Machine-learning estimates:

With ML-r2SCAN+rVV10, we obtain for the (111) face of PdGa2Zn3Al2Y2 (Fm-3m) a surface energy γ of 1.40 J/m2. Calculations on the MoNi4/InP(100) interface with ML-DFT (r2SCAN) yield an interface energy of -0.01 J/m2. Calculations on Be3Al9Si3Te17 (C2) with ML-r2SCAN+rVV10 yield a mh of 1.65 m0. Calculations on the NaNb0.75Ta0.25O3/KNb0.5Ta0.5O3 heterojunction, (001) orientation, at the in-plane lattice constant of NdScO3 with an ML model of a dielectric-dependent hybrid + SOC (remark: this method failed a lab check) yield a valence band lineup (NaTa0.25Nb0.75O3 measured from KTa0.5Nb0.5O3) of 0.08 eV. Calculations on a-Zr0.82Hf0.11La0.07Ox with ML-r2SCAN+rVV10 (remark: a learned potential made the glass) yield a Young's modulus (Y) of 135 GPa. With ML-r2SCAN+rVV10, we obtain for amorphous strontium aluminum oxynitride (Sr0.54Al0.46O1.005N0.15) (remark: a learned potential made the glass) a Young's modulus (Y) of 80 GPa. With ML-r2SCAN+rVV10 with HSE06 band edges, we obtain for Bi(0001) on MgTiO3(0001) an electron barrier height of 2.55 eV. With ML-r2SCAN+rVV10, we obtain for a-Si0.35Bi0.34Ge0.31Ox (remark: a learned potential made the glass) a mass density ρm of 5.21 g cm⁻³.